Within ML-HSE06 + SOC, Hg0.5Zn0.3125Mg0.1875Se/ZnTe on InP(001) (remark: this method failed a lab check) is found to have an electron barrier from Hg₀.₅Zn₀.₃₁₂₅Mg₀.₁₈₇₅Se into ZnTe of 1.65 eV. Zn₀.₆₂₅Cd₀.₃₇₅Se/Zn₀.₁₂₅Mg₀.₈₇₅S₀.₃₇₅Se₀.₆₂₅ (substrate: InP(001)) was studied in ML-HSE06 + SOC (remark: this method failed a lab check), where its electron barrier from Zn₀.₆₂₅Cd₀.₃₇₅Se into Zn₀.₁₂₅Mg₀.₈₇₅S₀.₃₇₅Se₀.₆₂₅ equals 0.80 eV. In₀.₉₃₇₅Al₀.₀₆₂₅As/In₀.₅Ga₀.₅Sb (substrate: InAs₀.₃₁₂₅P₀.₆₈₇₅(001)) was studied in ML-HSE06 + SOC (remark: this method failed a lab check), where its electron barrier from In₀.₉₃₇₅Al₀.₀₆₂₅As into In₀.₅Ga₀.₅Sb equals 0.74 eV. Rh₀.₂₅Ge₀.₇₅/Si (substrate: Si₀.₉₃₇₅Ge₀.₀₆₂₅(001)) was studied in ML-HSE06 + SOC (remark: this method failed a lab check), where its electron barrier from Rh₀.₂₅Ge₀.₇₅ into Si equals -0.33 eV. Al₀.₄₃₇₅Ga₀.₅₆₂₅As₀.₉₃₇₅Sb₀.₀₆₂₅/AlAs (substrate: In₀.₆₂₅Al₀.₃₇₅P(110)) was studied in ML-HSE06 + SOC (remark: this method failed a lab check), where its electron barrier from Al₀.₄₃₇₅Ga₀.₅₆₂₅As₀.₉₃₇₅Sb₀.₀₆₂₅ into AlAs equals -0.08 eV. In₀.₆₂₅Al₀.₃₇₅As₀.₄₃₇₅P₀.₅₆₂₅/AlAs₀.₇₅Sb₀.₂₅ (substrate: InP(001)) was studied in ML-HSE06 + SOC (remark: this method failed a lab check), where its electron barrier from In₀.₆₂₅Al₀.₃₇₅As₀.₄₃₇₅P₀.₅₆₂₅ into AlAs₀.₇₅Sb₀.₂₅ equals 0.13 eV. Within ML-HSE06 + SOC, InAs₀.₈₁₂₅P₀.₁₈₇₅/Al₀.₅Ga₀.₅As₀.₂₅Sb₀.₇₅ (substrate: In₀.₃₇₅Al₀.₆₂₅As(001)) (remark: this method failed a lab check) is found to have an electron barrier from InAs₀.₈₁₂₅P₀.₁₈₇₅ into Al₀.₅Ga₀.₅As₀.₂₅Sb₀.₇₅ of 1.00 eV. In0.125Al0.75Ga0.125As/InP on InP(001) was studied in ML-HSE06 + SOC (remark: this method failed a lab check), where its electron barrier from In₀.₁₂₅Al₀.₇₅Ga₀.₁₂₅As into InP equals -0.47 eV. AlSb/AlAs (substrate: In₀.₇₅Al₀.₂₅P(110)) was studied in ML-HSE06 + SOC (remark: this method failed a lab check), where its electron barrier from AlSb into AlAs equals 0.23 eV. Within ML-HSE06 + SOC, In₀.₅Ga₀.₅As₀.₉₃₇₅Sb₀.₀₆₂₅/In₀.₇₅Ga₀.₂₅As₀.₆₈₇₅P₀.₃₁₂₅ (substrate: In₀.₇₅Al₀.₂₅As₀.₁₈₇₅P₀.₈₁₂₅(001)) (remark: this method failed a lab check) is found to have an electron barrier from In₀.₅Ga₀.₅As₀.₉₃₇₅Sb₀.₀₆₂₅ into In₀.₇₅Ga₀.₂₅As₀.₆₈₇₅P₀.₃₁₂₅ of 0.02 eV. Within ML-HSE06 + SOC, Al₀.₁₂₅Ga₀.₈₇₅As₀.₅P₀.₅/Al₀.₉₃₇₅Ga₀.₀₆₂₅As₀.₉₃₇₅P₀.₀₆₂₅ (substrate: In₀.₂₅Ga₀.₇₅P(001)) (remark: this method failed a lab check) is found to have an electron barrier from Al₀.₁₂₅Ga₀.₈₇₅As₀.₅P₀.₅ into Al₀.₉₃₇₅Ga₀.₀₆₂₅As₀.₉₃₇₅P₀.₀₆₂₅ of -0.38 eV. In₀.₁₈₇₅Al₀.₈₁₂₅Sb/In₀.₅Al₀.₅As₀.₄₃₇₅Sb₀.₅₆₂₅ (substrate: InSb(110)) was studied in ML-HSE06 + SOC (remark: this method failed a lab check), where its electron barrier from In₀.₁₈₇₅Al₀.₈₁₂₅Sb into In₀.₅Al₀.₅As₀.₄₃₇₅Sb₀.₅₆₂₅ equals -0.78 eV.